Machine-learning estimates

ML-r2SCAN run on A15 tungsten, Al at infinite dilution finished: E_sol relative to the pure solute element = 0.0 eV
ML-r2SCAN run on hexagonal Pd (palladium) (P63/mmc, No. 194), Ag at infinite dilution finished: E_sol relative to the pure solute element = 0.0 eV